Surrogate-model predictions

Formula  Space group  System  Theory  Result
zinc telluride (ZnTe)  -  substitutional Be impurity at the Zn site complexed with a substitutional Si impurity at the Te site (Be_{Zn}–Si_{Te})  surrogate HSE06  association energy for Be_{Zn}[0] + Si_{Te}[2−] -> (Be_{Zn}–Si_{Te})[2−] (energy cost of separating the pair) 0.01 eV
rutile SnO2  P42/mnm  interstitial Cr next to interstitial F  ML-HSE06  association energy for Fermi energy at the conduction band edge (energy cost of separating the pair) 0.71 eV
4H-SiC  P63mc  In on C's site next to interstitial N  ML-estimated HSE06  association energy for In_{C}[0] + N_{i}[0] -> (In_{C}–N_{i})[0] (energy cost of separating the pair) 1.02 eV
corundum (aluminum oxide)  -  substitutional Ba impurity at the Al site complexed with a substitutional Ni impurity at the Al site (Ba_{Al}–Ni_{Al})  ML-predicted HSE06  association energy for Ba_{Al}[−] + Ni_{Al}[2−] -> (Ba_{Al}–Ni_{Al})[3−] (energy cost of separating the pair) -0.36 eV
alpha-quartz SiO2  P3221  Ge on Si's site next to P on Si's site  ML-estimated HSE06  association energy for Ge_{Si}[0] + P_{Si}[+] -> (Ge_{Si}–P_{Si})[+] (energy cost of separating the pair) 0.09 eV
sinoite (disilicon dinitride oxide)  -  substitutional Mo impurity at the Si site complexed with a substitutional Re impurity at the Si site (Mo_{Si}–Re_{Si})  ML-estimated HSE06  association energy for Fermi energy at mid-gap (energy cost of separating the pair) 0.58 eV
β-silicon nitride  P63/m, no. 176  substitutional Al impurity at the Si site complexed with K at an interstitial site (Al_{Si}–K_{i})  estimated HSE06  association energy for neutral pair from neutral constituents (energy cost of separating the pair) 5.63 eV
monoclinic gallium(III) oxide  -  substitutional Li impurity at the Ga site complexed with interstitial Ga (Li_{Ga}–Ga_{i})  estimated HSE06  association energy for Fermi energy at mid-gap (energy cost of separating the pair) 4.16 eV
h-BN  P63/mmc  C on N's site next to Ni on B's site  surrogate HSE06  association energy for Fermi energy at the conduction band edge (energy cost of separating the pair) -1.47 eV
magnesium oxide (MgO)  -  Mg on the O site complexed with a substitutional Sn impurity at the Mg site (Mg_{O}–Sn_{Mg})  surrogate HSE06  association energy for Mg_{O}[2−] + Sn_{Mg}[0] -> (Mg_{O}–Sn_{Mg})[2−] (energy cost of separating the pair) 2.32 eV
ceria (CeO2)  Fm-3m  Ti on Ce's site next to interstitial vanadium (V, which isn't a vacancy)  ML-estimated HSE06  association energy for Ti_{Ce}[0] + vanadium_{i}[0] -> (Ti_{Ce}–vanadium_{i})[0] (energy cost of separating the pair) 1.24 eV
tetragonal SrTiO3  I4/mcm  Ag on Sr's site next to P on Sr's site  estimated HSE06  association energy for Ag_{Sr}[−] + P_{Sr}[−] -> (Ag_{Sr}–P_{Sr})[2−] (energy cost of separating the pair) 0.19 eV
monoclinic zirconium dioxide  P21/c, no. 14  substitutional Sr impurity at the Zr site complexed with a substitutional Ta impurity at the Zr site (Sr_{Zr}–Ta_{Zr})  ML-estimated HSE06  association energy for neutral pair from neutral constituents (energy cost of separating the pair) 3.42 eV
rutile GeO2  P42/mnm  La on Ge's site next to a vacancy of Ge  surrogate HSE06  association energy for La_{Ge}[−] + V_{Ge}[0] -> (La_{Ge}–V_{Ge})[−] (energy cost of separating the pair) 2.07 eV
zinc blende Si0.5Ge0.5  -  substitutional O impurity at the Si site complexed with a substitutional Pd impurity at the Si site (O_{Si}–Pd_{Si}), ordered alloy  ML-predicted HSE06  association energy for O_{Si}[0] + Pd_{Si}[0] -> (O_{Si}–Pd_{Si})[0] (energy cost of separating the pair) 0.78 eV
rhombohedral LAO  R-3c, no. 167  substitutional Mg impurity at the Al site complexed with a substitutional Sc impurity at the La site (Mg_{Al}–Sc_{La})  estimated HSE06  association energy for Mg_{Al}[0] + Sc_{La}[0] -> (Mg_{Al}–Sc_{La})[0] (energy cost of separating the pair) 0.38 eV
gallium nitride (GaN)  -  interstitial Ga complexed with Na at an interstitial site (Ga_{i}–Na_{i})  ML-estimated HSE06  association energy for Ga_{i}[3+] + Na_{i}[+] -> (Ga_{i}–Na_{i})[4+] (energy cost of separating the pair) -1.04 eV
monoclinic hafnia  P21/c, no. 14  substitutional La impurity at the Hf site complexed with a substitutional Mo impurity at the Hf site (La_{Hf}–Mo_{Hf})  ML-predicted HSE06  association energy for neutral pair from neutral constituents (energy cost of separating the pair) 2.89 eV
cadmium telluride (CdTe)  -  substitutional Ti impurity at the Cd site complexed with Cr at an interstitial site (Ti_{Cd}–Cr_{i})  estimated HSE06  association energy for Ti_{Cd}[+] + Cr_{i}[+] -> (Ti_{Cd}–Cr_{i})[2+] (energy cost of separating the pair) 0.21 eV
diamond cubic Si  Fd-3m  Pt on Si's site next to interstitial Ni  estimated HSE06  association energy for Pt_{Si}[+] + Ni_{i}[0] -> (Pt_{Si}–Ni_{i})[+] (energy cost of separating the pair) 0.39 eV
aluminum nitride (AlN)  -  substitutional Mo impurity at the Al site complexed with a substitutional Ta impurity at the Al site (Mo_{Al}–Ta_{Al})  ML-estimated HSE06  association energy for Mo_{Al}[0] + Ta_{Al}[0] -> (Mo_{Al}–Ta_{Al})[0] (energy cost of separating the pair) 1.3 eV
diamond (carbon)  -  S substitutional complexed with Be at an interstitial site (S_{C}–Be_{i})  ML-predicted HSE06  association energy for S_{C}[+] + Be_{i}[0] -> (S_{C}–Be_{i})[+] (energy cost of separating the pair) 1.24 eV
cubic boron arsenide  F-43m, no. 216  substitutional Ga impurity at the B site complexed with a substitutional Na impurity at the B site (Ga_{B}–Na_{B})  surrogate HSE06  association energy for neutral pair from neutral constituents (energy cost of separating the pair) 0.26 eV
wurtzite ZnO  -  B on Zn's site next to interstitial H  ML-HSE06  association energy for B_{Zn}[+] + H_{i}[+] -> (B_{Zn}–H_{i})[2+] (energy cost of separating the pair) 0.05 eV